Predictions of a model fitted to DFT (not calculations)

Q: What does ML-r2SCAN+rVV10 give for the (100) surface plane of HfY2Tl2Se6 (C2/m, monoclinic)?
A: The surface energy σ is 0.3 J m⁻².

Task: estimate the ML-DFT-r2SCAN result for the (001) surface plane of SnAl2Cu13S16 (I-42m, tetragonal).
Answer: surface energy σ 0.5 J m⁻²

Task: estimate the ML-DFT-r2SCAN result for the (0001) surface plane of Nb4GdSe8 (P63/mmc, hexagonal).
Answer: surface energy σ 0.6 J m⁻²

Task: estimate the ML-DFT-r2SCAN result for the (100) surface of Ca6Co2Au (Immm).
Answer: surface energy σ 0.6 J m⁻²

Q: What does ML-r2SCAN+rVV10 give for the (011) surface plane of AlMg18K3As11P3 (P-1, triclinic)?
A: The surface energy σ is 0.7 J m⁻².

Q: What does ML-r2SCAN+rVV10 give for the (11-20) surface plane of Hg2Sb4SiBr8 (P3m1, trigonal)?
A: The surface energy σ is 0.2 J m⁻².

Task: estimate the ML-r2SCAN+U+rVV10 result for the (010) surface plane of CrF4 (C2/c, monoclinic).
Answer: surface energy σ 0.2 J m⁻²

Task: estimate the ML-DFT-r2SCAN result for the (102) surface of CeNi2Si2 (I4/mmm).
Answer: surface energy σ 1.6 J m⁻²

Task: estimate the ML-DFT-r2SCAN result for the (021) surface of ZnSiAsP (Cc).
Answer: surface energy σ 0.9 J m⁻²

Task: estimate the ML-r2SCAN+rVV10 result for the (131) surface of Bi2MoO6 (Aea2).
Answer: surface energy σ 0.8 J m⁻²

Q: What does ML-r2SCAN+rVV10 give for the (210) surface plane of NbNaO3 (Pmc21, orthorhombic)?
A: The surface energy σ is 1.1 J m⁻².

Task: estimate the ML-r2SCAN+rVV10 result for the (001) surface plane of InAgS2 (I-42d, tetragonal).
Answer: surface energy σ 0.7 J m⁻²

Q: What does ML-DFT-r2SCAN give for the (01-12) surface plane of Al5Zn12Ti2 (R-3m, rhombohedral)?
A: The surface energy σ is 1.1 J m⁻².

Q: What does ML-r2SCAN+rVV10 give for the (010) surface plane of Na3MoO7I (P-1, triclinic)?
A: The surface energy σ is 0.4 J m⁻².

Q: What does ML-DFT-r2SCAN give for the (10-11) surface of Hf5Mo4 (P63/mcm)?
A: The surface energy σ is 2.3 J m⁻².

Q: What does ML-DFT-r2SCAN give for the (001) surface of Nb4TlS2 (I4/mmm)?
A: The surface energy σ is 0.2 J m⁻².

Task: estimate the ML-DFT-r2SCAN result for the (113) surface of TiVTa6 (P4/mmm).
Answer: surface energy σ 2.6 J m⁻²

Task: estimate the ML-DFT-r2SCAN result for the (0001) surface plane of Mg4MnCr3GeRh18 (P3m1, trigonal).
Answer: surface energy σ 1.8 J m⁻²

Task: estimate the ML-DFT-r2SCAN result for the (311) surface plane of Sn4LiO4S4 (F-43m, cubic).
Answer: surface energy σ 0.3 J m⁻²

Q: What does ML-r2SCAN+U give for the (010) surface plane of ZnNdO3 (P21/c, monoclinic)?
A: The surface energy σ is 1.2 J m⁻².

Task: estimate the ML-DFT-r2SCAN result for the (001) surface of SiTiO4 (I41/a).
Answer: surface energy σ 0.8 J m⁻²

Task: estimate the ML-r2SCAN+U result for the (100) surface plane of RhNi15Sr16O48 (Cm, monoclinic).
Answer: surface energy σ 1.0 J m⁻²

Q: What does ML-r2SCAN+rVV10 give for the (101) surface of Ag2CdGeSe4 (I-42m)?
A: The surface energy σ is 0.4 J m⁻².

Task: estimate the ML-DFT-r2SCAN result for the (001) surface of Ca2CdWO6 (P21).
Answer: surface energy σ 1.1 J m⁻²